Estimates from a network trained on simulations for materials that may not exist (not simulated directly).

With ML-r2SCAN, we obtain for KIn₃Cr₂O₈(OCs)₆ (space group R-3m) a hole mass of 6.7 m_e.

With ML-r2SCAN+rVV10, we obtain for C₁₀H₂₀I₈Te₄ (space group P-1) a hole mass of 1.64 m_e.

With ML-r2SCAN+U, we obtain for Li4Cr2H9F3 (space group Cmcm) a hole mass of 6.8 m_e.

Calculations on CsTlAl2Cl8 (space group R-3) with ML-r2SCAN+rVV10 yield a hole mass of 7.5 m_e.

With ML-r2SCAN, we obtain for In₂SiCN₄F₂ (space group Cmcm) a hole mass of 1.07 m_e.

With ML-r2SCAN+rVV10, we obtain for C₁₈H₁₄ClP (space group P-1) a hole mass of 9.3 m_e.

Calculations on K₄Na₄MgZn₇Sb₈ (space group P2₁) with ML-r2SCAN+rVV10 yield a hole mass of 0.43 m_e.

With ML-r2SCAN+rVV10, we obtain for C₄H₆Ag₂F₆O₇S₂ (space group P-1) a hole mass of 9.1 m_e.

With ML-r2SCAN+rVV10, we obtain for AlSbSe₄ (space group P222) a hole mass of 1.32 m_e.

Calculations on MnTl₃SbI₈Cl₂ (space group P-1) with ML-r2SCAN+rVV10 yield a hole mass of 1.18 m_e.

Calculations on Sr₃CaLa₂Cu₆O₁₃ (space group Cm) with ML-r2SCAN yield a hole mass of 0.63 m_e.

Calculations on Cs₄TeWCl₈ (space group Cmmm) with ML-r2SCAN+rVV10 yield a hole mass of 2.66 m_e.

Calculations on K₂TiI₄ (space group Pbam) with ML-r2SCAN+U yield a hole mass of 11.3 m_e.

Calculations on Se₉Br₃O₂F₃ (space group P-1) with ML-r2SCAN+rVV10 yield a hole mass of 2.75 m_e.

Calculations on Cr(Se₂O₅)(HSeO₃) (space group Pnma) with ML-r2SCAN+U yield a hole mass of 7.7 m_e.

With ML-r2SCAN, we obtain for Na₂SiO₃ (space group Pnma) a hole mass of 5.6 m_e.

Calculations on Rb₃TaO₄ (space group Pnma) with ML-r2SCAN yield a hole mass of 12.6 m_e.

Calculations on CaAgIrF6 (space group P-31c) with ML-r2SCAN yield a hole mass of 8.8 m_e.

Calculations on SrV₃O(PO₄)₃ (space group P2₁) with ML-r2SCAN+U yield a hole mass of 9.3 m_e.

Calculations on Rb₂ZnBr₄ (space group P2₁/m) with ML-r2SCAN+rVV10 yield a hole mass of 1.65 m_e.

Calculations on LiMgB15C3N12 (space group P-3) with ML-r2SCAN yield a hole mass of 0.91 m_e.

Calculations on GeO (space group I4/m) with ML-r2SCAN+rVV10 yield a hole mass of 0.97 m_e.

With ML-r2SCAN+rVV10, we obtain for C₁₄H₁₃NO₄ (space group Pc) a hole mass of 8.8 m_e.

With ML-r2SCAN, we obtain for BePd(CN)₆ (space group Fm-3m) a hole mass of 4.3 m_e.

With ML-r2SCAN+U, we obtain for FeGaSnO₆ (space group P-31c) a hole mass of 2.70 m_e.

With ML-r2SCAN+rVV10, we obtain for C₃H₆N₁₀O₂ (space group P-1) a hole mass of 8.9 m_e.

Calculations on C12H15F3N4O2V (space group P-1) with ML-r2SCAN+rVV10 yield a hole mass of 21.3 m_e.

With ML-r2SCAN, we obtain for Li₁₄Ce₇Mg₁₆TiTl₂O₄₀ (space group C2/m) a hole mass of 5.3 m_e.

Calculations on Mg₂HgSnTe₃Se (space group Cm) with ML-HSE06+SOC yield a hole mass of 0.43 m_e.

Calculations on AcLaZr₂Se₃S₅ (space group P-1) with ML-r2SCAN+rVV10 yield a hole mass of 0.91 m_e.

With ML-r2SCAN, we obtain for Ra3MgPb2O6 (space group P-3m1) a hole mass of 1.50 m_e.

With ML-r2SCAN, we obtain for Cs₆Cr₂Hg₅O₁₄ (space group R3c) a hole mass of 12.5 m_e.